Surrogate-model predictions

When orthorhombic Hf3AlN(001)/orthorhombic FeP2(010) is calculated with estimated r2SCAN+rVV10 (remark: this method failed a lab check: work of separation), the work of separation per unit area is 3 J/m2.
We ran estimated r2SCAN+rVV10 on monoclinic MgWO4(110)/orthorhombic P2O5(100) and found that its work of separation per unit area is 0.69 J/m2.
When orthorhombic Pb3O4(100)/cubic BeS(110) is calculated with estimated r2SCAN+rVV10, the work of separation per unit area is 1.21 J/m2.
We ran estimated r2SCAN+rVV10 on cubic Ni(110)/tetragonal TbAsO4(100) (remark: this method failed a lab check: work of separation) and found that its work of separation per unit area is 1.28 J/m2.
When cubic TmAu(111)/cubic Cu(100) is calculated with estimated r2SCAN+rVV10, the work of separation per unit area is 2.7 J/m2.
When orthorhombic Ni2Si(001)/orthorhombic Ta3N5(001) is calculated with estimated r2SCAN+rVV10 (remark: this method failed a lab check: work of separation), the work of separation per unit area is 2.57 J/m2.
When cubic Pt(100)/rhombohedral Ba3As2O8(01-15) is calculated with estimated r2SCAN+rVV10 (remark: this method failed a lab check: work of separation), the work of separation per unit area is 1.05 J/m2.
We ran estimated r2SCAN+rVV10 on I-4 Zr3Te(101) on Fm-3m Li2O(111) (remark: this method failed a lab check: work of separation) and found that its work of separation per unit area is 0.94 J/m2.
When Pbcn Mo2C(010) on Pm-3m YZn(110) is calculated with estimated r2SCAN+rVV10, the work of separation per unit area is 3.74 J/m2.
We ran estimated r2SCAN+rVV10 on monoclinic NbAs2(001)/cubic SrHg(110) and found that its work of separation per unit area is 2.07 J/m2.
When I4/mmm TiH2(101) on Pm-3m HfIr3(110) is calculated with estimated r2SCAN+rVV10, the work of separation per unit area is 4.33 J/m2.
We ran estimated r2SCAN+rVV10 on Sn(100)/diamond-type C(110) (remark: this method failed its lab check) and found that its interface separation energy is 2.33 J/m2.